Rough figures, taken from calculations and perturbed at random

approximate HSE06 predicts that the complex formed by a Ga-for-Sn substitution and an In-for-Sn substitution in rutile tin dioxide (remark: the host may rearrange around Ga_Sn–In_Sn(0)) has a charge-state transition level (0/-1) under the CBM of 1.6 eV.
approximate HSE06 predicts that the complex formed by an Al-for-Zr substitution and a F-for-O substitution in HZO (space group Pc) (ordered arrangement of the alloy atoms) has a charge-state transition level (0/-1) under the CBM of 0.39 eV.
approximate HSE06 predicts that P on C's site next to interstitial H in C (space group Fd-3m) has a donor ionization energy (+1/0) of 4.15 eV.
approximate HSE06 predicts that the complex formed by a C-for-Ga substitution and a P-for-N substitution in alpha-gallium nitride (remark: C_Ga–P_N(+1) can rearrange into a lower defect; C_Ga–P_N can rearrange into a lower defect; at or just beyond a band edge in HSE06) has a donor ionization energy (+1/0) of 0.03 eV.
approximate HSE06 predicts that the complex formed by a La-for-Al substitution and an Al monovacancy in α-alumina (remark: La_Al–v_Al(+2) can rearrange into a lower defect; the host may rearrange around La_Al–v_Al(+2); La_Al–v_Al(0) can rearrange into a lower defect; the host may rearrange around La_Al–v_Al(0); La_Al–v_Al can rearrange into a lower defect) has a charge-state transition level (+2/0) under the CBM of 7.99 eV.
approximate HSE06 predicts that Si on C's site next to interstitial N in 4H-SiC (space group P63mc) (remark: Si_C–N_i can rearrange into a lower defect) has a charge-state transition level (+1/-1) under the CBM of 0.96 eV.
approximate HSE06 gives the complex formed by a B-for-Ge substitution and a Ge monovacancy in zincblende SiGe (ordered arrangement of the alloy atoms) (remark: B_Ge–v_Ge(-1) can rearrange into a lower defect; B_Ge–v_Ge(-2) can rearrange into a lower defect) a charge-state transition level (-1/-2) under the CBM of 0.7 eV.
approximate HSE06 predicts that the complex formed by an In-for-Hf substitution and a Sr-for-Hf substitution in monoclinic hafnium oxide (remark: the host may rearrange around In_Hf–Sr_Hf(+2); the host may rearrange around In_Hf–Sr_Hf(0)) has a charge-state transition level (+2/0) under the CBM of 5.58 eV.
approximate HSE06 predicts that the complex formed by an O-for-P substitution and a Te-for-P substitution in zincblende gallium phosphide (space group F-43m) (remark: the host may rearrange around O_P–Te_P(0)) has a charge-state transition level (+2/0) under the CBM of 1.56 eV.
approximate HSE06 predicts that Sr on Zr's site next to a vacancy of O in monoclinic ZrO2 (space group P21/c) has a charge-state transition level (-1/-2) under the CBM of 0.56 eV.
approximate HSE06 gives As on B's site next to Si on B's site in cubic BAs (space group F-43m) a donor ionization energy (+1/0) of -0.04 eV.
approximate HSE06 predicts that the complex formed by a Mo-for-W substitution and a W monovacancy in 2H-tungsten disulfide (space group P63/mmc) has a charge-state transition level (0/-1) under the CBM of 1.67 eV.
approximate HSE06 gives the complex formed by a Ge-for-Y substitution and a Ge-for-Y substitution in cubic yttrium oxide a charge-state transition level (+2/0) under the CBM of 1.73 eV.